ML estimates for real and hypothetical materials

SrRh5 (space group Imma) by ML-DFT (r2SCAN) => ħω of the lowest plasmon 8.3 eV
Ga3Os4Sn (space group Pmmm) by ML-DFT (r2SCAN) => ħω of the lowest plasmon 19.9 eV
Zr5Ni6Sn5 (space group Aea2) by ML-DFT (r2SCAN) => ħω of the lowest plasmon 16.1 eV
Hf3Ir2Ru3 (space group P-62m) by ML-DFT (r2SCAN) => ħω of the lowest plasmon 13.0 eV
VGa6Ni9MoRu9 (space group Cmmm) by ML-DFT (r2SCAN) => ħω of the lowest plasmon 18.3 eV
Ba4Pt3Sr (space group Pmm2) by ML-DFT (r2SCAN) => ħω of the lowest plasmon 7.2 eV
La2Pt9In (space group Cmmm) by ML-DFT (r2SCAN) => ħω of the lowest plasmon 12.8 eV
ZrAlCrGaAg2 (space group Imm2) by ML-DFT (r2SCAN) => ħω of the lowest plasmon 13.9 eV
Pt2SbAs (space group P3m1) by ML-DFT (r2SCAN) => ħω of the lowest plasmon 16.5 eV
YSc3Cu2Rh4 (space group C2/c) by ML-DFT (r2SCAN) => ħω of the lowest plasmon 11.2 eV
Ca2Ru3Au (space group R-3m) by ML-DFT (r2SCAN) => ħω of the lowest plasmon 9.8 eV
Sr6NiPd (space group P-31c) by ML-DFT (r2SCAN) => ħω of the lowest plasmon 5.6 eV
Th2Si2Pd6PtC (space group Pmm2) by ML-DFT (r2SCAN) => ħω of the lowest plasmon 13.8 eV
Pt6MgCo (space group P3) by ML-DFT (r2SCAN) => ħω of the lowest plasmon 22.5 eV
BaSr3Pt (space group Pm-3m) by ML-DFT (r2SCAN) => ħω of the lowest plasmon 4.4 eV
Y2MgRh3Pt4 (space group P-4m2) by ML-DFT (r2SCAN) => ħω of the lowest plasmon 11.7 eV
Y2MgRh2 (space group C2/c) by ML-DFT (r2SCAN) => ħω of the lowest plasmon 11.3 eV
Dy2CdSi2 (space group P4/mbm) by ML-DFT (r2SCAN) => ħω of the lowest plasmon 14.6 eV
Sc2Te (space group P63/mmc) by ML-DFT (r2SCAN) => ħω of the lowest plasmon 15.6 eV
Mg6InGe (space group Pm-3) by ML-DFT (r2SCAN) => ħω of the lowest plasmon 12.3 eV
Yb2In4Pd12Pt5 (space group I41/amd) by ML-DFT (r2SCAN) => ħω of the lowest plasmon 15.0 eV
TaNi4Pb (space group P4/nmm) by ML-DFT (r2SCAN) => ħω of the lowest plasmon 15.2 eV
Y4Ru2NiGa (space group R-3m) by ML-DFT (r2SCAN) => ħω of the lowest plasmon 12.7 eV
Mg8IrIn2 (space group P21/m) by ML-DFT (r2SCAN) => ħω of the lowest plasmon 11.8 eV